Surrogate-model predictions

- 4H-SiC in P6₃mc, no. 186, phosphorus hopping between interstitial positions, charge state +1: surrogate r2SCAN meta-GGA migration barrier 1.47 eV
- m-HfO₂, defect pair of a calcium substitutional on hafnium and an interstitial nitrogen atom (Ca_Hf–Nᵢ): ML-estimated HSE06 hybrid DFT binding energy (positive if they attract) (Fermi level at mid-gap) 0.59 eV
- α-Al₂O₃ in R-3c, no. 167, defect pair of a fluorine substitutional on oxygen and an interstitial copper atom (F_O–Cuᵢ): ML-estimated HSE06 hybrid DFT (remark: shallow levels aren't counted) transition level above valence band (+4/+3) 0.36 eV